Q: What does ML-r2SCAN+rVV10 with HSE06 band edges give for α-Al (100) on cubic Li3Sb (100) (remark: this method failed a lab check)?
A: The Φ_Bp is 0.16 eV.